crystal & theory & remark & static k value \\
\hline
amorphous Zr75La21Y4 oxide & ML-DFT-r2SCAN & a learned potential made the glass & 24.1 \\